Estimates from a network trained on simulations for materials that may not exist.

We ran ML-r2SCAN with HSE06 band edges on a substitutional oxygen impurity at the nitrogen site (ON) in ordered Ga0.125In0.875N [Cm] (in the growth that favours it most) (remark: further charges may be stable) and found that its energy of defect formation with the Fermi level at the gap centre is -0.81 eV.
We ran ML-GGA-PBEsol on a (100) slab of K2Se2O7 [C2] and found that its ionization potential is 7.00 eV.
When RuAl(110) on LaScO3(001) (orthorhombic perovskite structure) is calculated with ML-r2SCAN+rVV10 with HSE06 band edges, the electron injection barrier is 2.36 eV.
We ran ML-HSE06 on a (201) slab of SrCo6HgSeO11 [C2] (from the bulk band edges) and found that its ionization potential is 6.00 eV.